crystal, space group, case, functional, result
Sn4In2Mn6Zr, P31m, -, ML-r²SCAN, estimated E_g (with SOC) 0.00 eV
TaBiMg2O6, P1, -, ML-r2SCAN+U and HSE06, electronic polarizability volume 15.1 Å³ per formula unit
SrZnCoP2O8, P-1, -, ML-r2SCAN+U shifted to the HSE06 gap, estimated blueshift of the absorption onset from the bandgap 0.188 eV
Ta2O(SO4)2, C2/m, (10-1) surface, ML-r2SCAN+U, energy of filled surface states above the top of the valence band 0.335 eV